ML-HSE06 hybrid DFT gives tetragonal BaTcSi2H7 in I4/mcm, No. 140 an electronic permittivity of 5.71.
ML-HSE06 hybrid DFT predicts that rhombohedral Ba3CaRhO6 in R-3c, No. 167 has an electronic permittivity of 4.54.
ML-HSE06 hybrid DFT predicts that monoclinic CrS4 in C2/c, No. 15 has an electronic permittivity of 6.15.
ML-r2SCAN meta-GGA predicts that orthorhombic ZnAl2SiN4 in Pmn2_1, No. 31 has an electronic permittivity by r2SCAN of 4.46.
ML-HSE06 hybrid DFT gives tetragonal ZnGaAlSe4 in I-4, No. 82 an electronic permittivity of 6.00.
ML-r2SCAN and r2SCAN+rVV10 gives tetragonal Ga19SbAs20 in I-4, No. 82 an electronic permittivity of 13.2.
ML-r2SCAN and r2SCAN+rVV10 gives rhombohedral TlCdBr3 in R3m, No. 160 an electronic permittivity of 4.37.
ML-r2SCAN meta-GGA predicts that rhombohedral NaBS2 in R-3c, No. 167 has an electronic permittivity of 3.75.
ML-r2SCAN+U and HSE06 gives TiTa2O6 in P42/mnm an electronic permittivity of 7.22.
ML-r2SCAN meta-GGA gives rhombohedral Zn2SiO4 in R-3m, No. 166 an electronic permittivity by r2SCAN of 3.11.
ML-r2SCAN meta-GGA gives monoclinic Sr8Ga4HfTiTe2O24 in C2/m, No. 12 an electronic permittivity by r2SCAN of 4.25.
ML-r2SCAN meta-GGA predicts that orthorhombic Be11ZnSe2S10 in Pmn2_1, No. 31 has an electronic permittivity by r2SCAN of 5.06.
ML-HSE06 hybrid DFT gives rhombohedral Ba3(AsO4)2 in R-3m, No. 166 an electronic permittivity of 3.18.
ML-r2SCAN meta-GGA predicts that trigonal SrMgNiN2 in P3m1, No. 156 has an electronic permittivity of 7.53.
ML-HSE06 hybrid DFT gives orthorhombic SbSiN in Pca2_1, No. 29 an electronic permittivity of 9.7.
ML-r2SCAN+U and HSE06 gives double perovskite CaMnTi2O6 in P4_2mc, No. 105 an electronic permittivity of 5.29.